Machine-learning estimates, not calculations

According to ML-predicted r2SCAN+rVV10, MoB2(10-14) grown on RuAl(100) has an ideal work of separation of 5 J m⁻².
According to ML-predicted r2SCAN+rVV10, As(0001) grown on Mo(110) has an ideal work of separation of 2.1 J m⁻².
At the ML-predicted r2SCAN+rVV10 level, Nb3Au(110) grown on Ag(110) shows an ideal work of separation of 3.08 J m⁻².
According to ML-predicted r2SCAN+rVV10, HfGe2(021) grown on LaGa2(0001) has an ideal work of separation of 2.46 J m⁻².
At the ML-predicted r2SCAN+rVV10 level, Fm-3m Mg2Ge(111) on Fd-3m MgAl2O4(111) shows an ideal work of separation of 2.59 J m⁻².
At the ML-predicted r2SCAN+rVV10 level, RbO(011) grown on BaCu2Se2(001) shows an ideal work of separation of 0.82 J m⁻².
At the ML-predicted r2SCAN+rVV10 level, V2GaC(0001) grown on Ti2C(100) shows an ideal work of separation of 4.07 J m⁻².
At the ML-predicted r2SCAN+rVV10 level, Ni3N(11-21) grown on CuAu(101) shows an ideal work of separation of 3.09 J m⁻².
According to ML-predicted r2SCAN+rVV10, CuPN2(100) grown on NaNO3(0001) has an ideal work of separation of 0.51 J m⁻².
At the ML-predicted r2SCAN+rVV10 level, P-43m Cu3NbSe4(110) on Fd-3m MgAl2O4(110) shows an ideal work of separation of 0.99 J m⁻².
At the ML-predicted r2SCAN+rVV10 level, NbGa3(001) grown on cubic GeTe(100) (remark: this method failed a lab check: work of separation) shows an ideal work of separation of 1.39 J m⁻².
According to ML-predicted r2SCAN+rVV10, CuAu(110) grown on InSb(110) (remark: this method failed a lab check: work of separation) has an ideal work of separation of 1.35 J m⁻².
At the ML-predicted r2SCAN+rVV10 level, the NaTaO3(001) (orthorhombic perovskite type)–CuAu(101) interface (remark: this method failed a lab check: a work of adhesion's change between two substrates) shows an ideal work of separation of 0.7 J m⁻².
According to ML-predicted r2SCAN+rVV10, NbB2(10-11) grown on MoP2(010) has an ideal work of separation of 1.64 J m⁻².
According to ML-predicted r2SCAN+rVV10, FeNi(100) grown on Ni3Si(100) has an ideal work of separation of 5.04 J m⁻².
According to ML-predicted r2SCAN+rVV10, NbIr(100) grown on NaCl(110) (remark: this method failed a lab check: work of separation) has an ideal work of separation of 0.92 J m⁻².